Estimates from a network trained on simulations (not first-principles results).

| formula | space group | method | conduction-band effective mass [m_e] |
|---|---|---|---|
| AsOF | P21, #4 | ML-r2SCAN+rVV10 | 1.33 |
| K3Ta2S11 | Cmcm | ML-r2SCAN+rVV10 | 4.2 |
| CsNa3P4O12·4H2O | Imm2, #44 | ML-r²SCAN | 0.52 |
| AlCrNbO6 | P42nm, #102 | ML-r2SCAN+U | 5.0 |
| NaBr | P4/nmm | ML-r2SCAN+rVV10, without spin-orbit coupling, over all directions | 0.33 |
| Cs3Rb2NaAs2 | P3m1, #156 | ML-r2SCAN+rVV10 | 0.205 |
| C5H6ClN3O | Pnma, #62 | ML-r2SCAN+rVV10 | 4.6 |
| Ra2YWO6 | R-3m, #166 | ML-r2SCAN+U | 1.21 |
| SnTaF7 | P21/m, #11 | ML-r²SCAN | 6.6 |
| potassium tetrasilicate wadeite | - | ML-r²SCAN | 0.50 |
| CsSi | R-3m | ML-r2SCAN+rVV10 | 0.71 |
| FeTbCl6 | P-31c | ML-r2SCAN+U+rVV10 | 25.8 |
| DyLuCu2O4 | R-3m, #166 | ML-r²SCAN | 0.69 |
| MgGa2Te4 | I-42m, #121 | ML-r2SCAN+rVV10 | 0.204 |
| Cs2Hf(AlO3)2 | Cc, #9 | ML-r2SCAN+rVV10 | 0.45 |
| C7Zn7AgO3S | P21/c | ML-r2SCAN+rVV10 | 0.91 |